{"compound": "KCuS2 (potassium copper sulfide)", "space_group": "Pnma, orthorhombic", "system": "Ni-on-Cu substitution (NiCu)", "method": "ML-r2SCAN+rVV10 with HSE06 band edges", "remark": "further charges may be stable", "ε(+1/0) − E_v [eV]": 0.48}
{"compound": "CdBeSe2", "space_group": "Pna21", "system": "Cd on Se's site", "method": "ML-HSE", "remark": "further charges may be stable", "ε(+1/0) − E_v [eV]": 1.97}
{"compound": "SrTiN2 (strontium titanium nitride)", "space_group": "P4/nmm, tetragonal", "system": "S-on-N substitution (SN)", "method": "ML-r2SCAN with HSE06 band edges", "remark": "further charges may be stable", "ε(+1/0) − E_v [eV]": 1.96}
{"compound": "gallium vanadate", "space_group": "Cmcm, orthorhombic", "system": "H in an interstitial position (H_i)", "method": "ML-r2SCAN with HSE06 band edges", "remark": "further charges may be stable", "ε(+1/0) − E_v [eV]": 3.14}
{"compound": "molybdenum oxytetrachloride", "space_group": "P-1, triclinic", "system": "O vacancy (VO)", "method": "ML-DD-RSH-CAM", "remark": "further charges may be stable", "ε(+1/0) − E_v [eV]": 2.47}
{"compound": "ScAlN2 (scandium aluminum nitride)", "space_group": "Pmc21, orthorhombic", "system": "C-on-N substitution (CN)", "method": "ML-r2SCAN with HSE06 band edges", "remark": "further charges may be stable", "ε(+1/0) − E_v [eV]": 0.92}
{"compound": "CS2", "space_group": "P1", "system": "F on S's site", "method": "ML-DD-RSH-CAM", "remark": "further charges may be stable", "ε(+1/0) − E_v [eV]": 1.33}
{"compound": "Sm8Th3SiS20", "space_group": "Pnma, orthorhombic", "system": "S interstitial (S_i)", "method": "ML-r2SCAN with HSE06 band edges", "remark": "further charges may be stable; 4f levels left out", "ε(+1/0) − E_v [eV]": 0.57}
{"compound": "ReSbO5", "space_group": "I-4", "system": "Sb vacancy", "method": "ML-HSE", "remark": "further charges may be stable", "ε(+1/0) − E_v [eV]": 1.27}
{"compound": "BaZrGeSe5", "space_group": "P-1, triclinic", "system": "Nb-on-Zr substitution (NbZr)", "method": "ML-DD-RSH-CAM", "remark": "further charges may be stable", "ε(+1/0) − E_v [eV]": 0.67}
{"compound": "Ca-Mg-Bi compound CaMg2Bi2", "space_group": "P-3m1, trigonal", "system": "Al-on-Mg substitution (AlMg)", "method": "ML-r2SCAN+rVV10 with HSE06 band edges", "remark": "further charges may be stable", "ε(+1/0) − E_v [eV]": 0.97}
{"compound": "Sr3AlP3 (strontium aluminum phosphide)", "space_group": "Cmce, orthorhombic", "system": "S-on-P substitution (SP)", "method": "ML-HSE", "remark": "further charges may be stable", "ε(+1/0) − E_v [eV]": 1.79}
{"compound": "titanium dioxide", "space_group": "P42/mnm, tetragonal", "system": "F-on-O substitution (FO)", "method": "ML-r2SCAN with HSE06 band edges", "remark": "further charges may be stable", "ε(+1/0) − E_v [eV]": 3.18}
{"compound": "aluminum orthoborate", "space_group": "P-62c, hexagonal", "system": "H in an interstitial position (H_i)", "method": "ML-HSE", "remark": "further charges may be stable", "ε(+1/0) − E_v [eV]": 4.66}
{"compound": "La3AlO6", "space_group": "Cmc21", "system": "Si on Al's site", "method": "ML-r2SCAN with HSE06 band edges", "remark": "further charges may be stable", "ε(+1/0) − E_v [eV]": 5.06}
{"compound": "monoclinic MoErO₄F", "space_group": "P2₁/c, monoclinic", "system": "substitutional Fe impurity at the Er site", "method": "ML-HSE", "remark": "further charges may be stable; 4f levels left out", "ε(+1/0) − E_v [eV]": 0.45}
{"compound": "gold(III) oxide", "space_group": "Fdd2, orthorhombic", "system": "Li in an interstitial position (Li_i)", "method": "ML-HSE", "remark": "further charges may be stable", "ε(+1/0) − E_v [eV]": 2.26}
{"compound": "HgGa4As4Se", "space_group": "R3m, rhombohedral", "system": "B-on-Ga substitution (BGa)", "method": "ML-HSE", "remark": "further charges may be stable", "ε(+1/0) − E_v [eV]": 0.01}
{"compound": "Pb5ZrTi4O15", "space_group": "No. 35", "system": "praseodymium replacing lead", "method": "ML-r2SCAN with HSE06 band edges", "remark": "further charges may be stable; 4f levels left out", "ε(+1/0) − E_v [eV]": 2.97}
{"compound": "InAl7N8", "space_group": "Cm", "system": "N vacancy", "method": "ML-HSE", "remark": "further charges may be stable", "ε(+1/0) − E_v [eV]": 3.85}
{"compound": "Mg2OS2", "space_group": "I4/mmm, tetragonal", "system": "antisite O on the S sublattice (OS)", "method": "ML-HSE", "remark": "further charges may be stable", "ε(+1/0) − E_v [eV]": 0.36}
{"compound": "PdSiS3", "space_group": "C2/m, monoclinic", "system": "antisite S on the Si sublattice (SSi)", "method": "ML-r2SCAN+rVV10 with HSE06 band edges", "remark": "further charges may be stable", "ε(+1/0) − E_v [eV]": 0.91}
{"compound": "indium phosphate", "space_group": "Cmcm, orthorhombic", "system": "Sn-on-In substitution (SnIn)", "method": "ML-r2SCAN with HSE06 band edges", "remark": "further charges may be stable", "ε(+1/0) − E_v [eV]": 3.73}
{"compound": "Sr2CuGaO3S", "space_group": "P4/nmm, tetragonal", "system": "Si-on-Ga substitution (SiGa)", "method": "ML-r2SCAN with HSE06 band edges", "remark": "further charges may be stable", "ε(+1/0) − E_v [eV]": 2.03}